# A fitted model's guesses (not first-principles results)

- HfPt12Pd3 [P4/mmm]: ML-DFT (r2SCAN) unscreened plasma energy of free electrons 4.69 eV
- cubic RhCo₂Sc [I4̄3m]: ML-DFT (r2SCAN) unscreened plasma energy of free electrons 3.29 eV
- WRu2Pt4 [C2/m]: ML-DFT (r2SCAN) unscreened plasma energy of free electrons 4.59 eV
- tetragonal AgTiZnHf [P4mm]: ML-DFT (r2SCAN) unscreened plasma energy of free electrons 3.23 eV
- SrCaIn2Ag3 [C2/m]: ML-DFT (r2SCAN) unscreened plasma energy of free electrons 4.14 eV
- orthorhombic Rh₄Pd₂CuGa₂Zr₃Y₆ [Pmm2]: ML-DFT (r2SCAN) unscreened plasma energy of free electrons 2.71 eV
- tetragonal Ag₄MgSc₅ [P4/mmm]: ML-DFT (r2SCAN) unscreened plasma energy of free electrons 4.42 eV
- Sc3Au2Ag4 [C2/m]: ML-DFT (r2SCAN) unscreened plasma energy of free electrons 3.81 eV
- Ca4Au2Ag3 [P-3m1]: ML-DFT (r2SCAN) unscreened plasma energy of free electrons 4.07 eV
- orthorhombic Pd₇Fe₂U₃ [Cmmm]: ML-DFT (r2SCAN) unscreened plasma energy of free electrons 2.61 eV
- orthorhombic ZnCo₂Pd₃ [Cmmm]: ML-DFT (r2SCAN) unscreened plasma energy of free electrons 5.46 eV
- monoclinic YPdAs₃ [C2/m]: ML-r2SCAN+rVV10 unscreened plasma energy of free electrons 3.27 eV
- tetragonal Zn₇Pd [P4/mmm]: ML-DFT (r2SCAN) unscreened plasma energy of free electrons 8.19 eV
- orthorhombic Ag₅Hf₂Mg [Imm2]: ML-DFT (r2SCAN) unscreened plasma energy of free electrons 3.99 eV
- Nb2Cr2C3 [C2/m]: ML-DFT (r2SCAN) unscreened plasma energy of free electrons 2.47 eV
- rhombohedral Au₆Bi₂Hg₃Zn₆ [R3m]: ML-DFT (r2SCAN) unscreened plasma energy of free electrons 5.28 eV